film of CuPd (110) on Si-terminated W5Si3-type pentamolybdenum trisilicide (110); ML-r2SCAN+rVV10 (remark: this method failed a lab check); ideal work of separation (W_sep) 3.51 J m⁻²
film of rhodium (001) on ruthenium diboride-type ruthenium diboride (210); ML-r2SCAN+rVV10 (remark: this method failed a lab check); ideal work of separation (W_sep) 4.48 J m⁻²
film of vanadium (110) on trigonal boria-type boron oxide (01−11); ML-r2SCAN+rVV10 (remark: this method failed a lab check); ideal work of separation (W_sep) 1.12 J m⁻²
film of strontium (001) on titanium disilicide (111) (C49 type); ML-r2SCAN+rVV10 (remark: this method failed a lab check); ideal work of separation (W_sep) 1.63 J m⁻²
film of osmium (0001) on rutile-type zinc fluoride (110); ML-r2SCAN+rVV10 (remark: this method failed a lab check); ideal work of separation (W_sep) 0.83 J m⁻²
film of Cu3Au (111) on sinoite-type disilicon dinitride oxide (110); ML-r2SCAN+rVV10 (remark: this method failed a lab check); ideal work of separation (W_sep) 1.55 J m⁻²
film of lead (001) on silica (111) (α-cristobalite type); ML-r2SCAN+rVV10 (remark: this method failed a lab check); ideal work of separation (W_sep) 0.37 J m⁻²
film of thallium (0001) on SrO-terminated cubic perovskite-type strontium titanate (001); ML-r2SCAN+rVV10 (remark: this method failed a lab check); ideal work of separation (W_sep) 0.52 J m⁻²
Pd(111) on Al-ended Ti3AlC2(0001) (312 MAX structure); ML-r2SCAN+rVV10 (remark: this method failed a lab check); ideal work of separation (W_sep) 4.60 J m⁻²
CuPd(110) on Ni2B(112) (CuAl2 structure); ML-r2SCAN+rVV10 (remark: this method failed a lab check); ideal work of separation (W_sep) 3.76 J m⁻²
film of zirconium (0001) on C49-type hafnium disilicide (111); ML-r2SCAN+rVV10 (remark: this method failed a lab check); ideal work of separation (W_sep) 3.70 J m⁻²
V(110) on Y2O3(110) (bixbyite structure); ML-r2SCAN+rVV10 (remark: this method failed a lab check); ideal work of separation (W_sep) 1.80 J m⁻²